# Properties predicted by machine learning for known or invented materials (not first-principles results)

When La3Ni3Zn (space group P63/m) is calculated with ML-r2SCAN, the LSPR quality factor −ε′/ε″ (λ = 633 nm) is 0.14. When HfBa3N2P2 (space group P3m1) is calculated with ML-r2SCAN, the bulk modulus is 57 GPa. When a film of Fe(110) [Im-3m] on AlAs(100) [F-43m] is calculated with ML-r²SCAN+rVV10, the minimum atom–atom distance between film and substrate is 2.37 Å. We ran ML-r2SCAN on YbScNbSi4 (space group Pnma) and found that its vibrational Helmholtz free energy at 298 K is 8 meV/atom.